A fitted model's guesses for materials that may not exist:

ML-r²SCAN and r²SCAN+rVV10 gives Zn2Si2HgSbP5 (C2) a total (electronic + ionic) dielectric constant of 15.
ML-DFT-r2SCAN predicts that NiCa4Al6Ge6 (Im-3m) has a bulk modulus of 67 GPa.
ML-DFT-r2SCAN gives Sr7Hf(AlO3)6 (R-3) a hole effective mass of 11 m_e.
ML-DFT-HSE06 gives Ca3TiTa2O9 (C2/m) an estimated band-gap energy of 0.4 eV.
ML-DFT-r2SCAN predicts that a Nb3Lu gate electrode on amorphous Al2O3, interfacial oxygen 2 nm⁻² (remark: a learned potential made the glass) has a work of adhesion Wad for rigid separation of 3.3 J/m^2.
ML-DFT-r2SCAN predicts that MgNiIn (Imma) has a Drude plasma frequency of 4.8 eV.
ML-r²SCAN+rVV10 with HSE06 band edges gives InGaSb2(100) [zincblende (110)] covered by Ag2ZnSiS4(010) a valence band offset (Ag2ZnSiS4 relative to InGaSb2) of -1.6 eV.
ML-DFT-HSE06 gives NaKTiBi (P4/nmm) an estimated band-gap energy of 0.1 eV.
ML-r²SCAN+rVV10 gives BP(100) deposited on InVO4(011) (remark: this method failed a lab check) an ideal work of separation (W_sep) of 1.9 J/m^2.
ML-r²SCAN+rVV10 predicts that a neutral missing lanthanum atom in LaFeBi2Te8S (Amm2) (La-rich limit) has a ΔEf of 6.5 eV.
ML-DFT-r2SCAN gives CuRhRuBe (C2/m) an estimated band-gap energy of 0.0 eV.
an ML model of the study of adsorption in HSE06+D4 (starting from r²SCAN's structures) gives ThZr3O8(113) surface (P-42m) a HSE06-D4 Ead of F of 1.0 eV.
ML-DFT-r2SCAN predicts that amorphous Cu64P23Co13 (remark: a learned potential made the glass) has a density ρ of 7.7 g/cm³.
ML-r²SCAN+U gives Ni3MnO5 (P63/mmc) a formation energy of -1.3 eV atom⁻¹.
ML-DFT-HSE06 predicts that Y2NCl3 (P-1) has an estimated band-gap energy of 4.5 eV.
ML-r²SCAN+rVV10 predicts that KCeAgS3 (P2_1/c) (at a temperature of 300 K) has an isotope-pure lattice thermal conductivity (LTC) of 1.3 W m⁻¹ K⁻¹.